# Approximate values from a learned model for possibly hypothetical materials (not first-principles results)

Compound; Space group; Functional; Remark; Result
La6Ca5; Ibam; ML-r2SCAN, quasi-harmonic to first order; -; average linear CTE at 300 K (r2SCAN) 14.7 ×10⁻⁶ K⁻¹
Fe64La27Ni9 glass; -; ML-r2SCAN meta-GGA; "a learned potential made the glass; the modulus is about 15% above a fully relaxed glass's"; elastic modulus 59 GPa